Approximate values from a learned model for known or invented materials.

We ran ML-HSE06 with spin–orbit coupling on the interface of Al0.0625Ga0.9375As0.5625Sb0.4375 with GaSb0.3125As0.6875, pseudomorphic on InP(001) and found that its predicted second layer's gap is 0.617 eV. When BOTi3 (Pnma) is calculated with ML-r²SCAN, the states at Fermi level is 0.464 per eV per atom. We ran ML-r²SCAN on BCa2FO3 (Pnma) and found that its predicted gap slope with log volume is -5.08 eV. When Cu3Mn4N12 (P-4m2) is calculated with ML-r²SCAN+U, the elastic constant (C44) is 34.4 GPa. We ran ML-r²SCAN on C2Nb4STe (P-6m2) and found that its reflectance (550 nm) is 54.1 %. We ran ML-r²SCAN on Al3Ge2RuSc3 (P-62m) and found that its reflectance (650 nm) is 47.8 %. When Sc6SeSn2Te3 (C2/m) is calculated with ML-r²SCAN, the density is 5.45 g/cm³. When molybdenum disilicide (001) (I4/mmm) deposited on nickel germanide (101) (Pnma) is calculated with ML-r²SCAN+rVV10, the contact potential is -0.14 eV. When Gd8Tl16Pd7Pt (Amm2) is calculated with ML-r²SCAN, the size of the spin polarisation at Fermi level is 1.0 %. When Ca2Pt4Sc3 (P21/c) is calculated with ML-r²SCAN, the least unscreened plasma energy over polarisations is 2.15 eV. When Ba3C2Mg (P63/mmc) is calculated with ML-r²SCAN, the elastic constant (C12) is 18 GPa. We ran ML-r²SCAN on BaPt8 (I4/mmm) and found that its Debye temperature is 230 K. When SrSc3HfN5 (P4/nmm) is calculated with ML-r²SCAN, the volume is 13.3 Å³ per atom. When Ga vacancy in GaAl3As4 (Cm) (in the growth that favours it most) is calculated with ML-r²SCAN with HSE06 band edges (remark: further charges may be stable), the formation energy with Fermi level at valence band top (charge 0) is 3.40 eV. When NaHg2O2I (P6222) is calculated with ML-r²SCAN, the predicted gap slope with log volume is -1.00 eV. We ran ML-r²SCAN on U6Ti2Ni12Pt (P63/mcm) and found that its net moment is 0.003 μB per atom.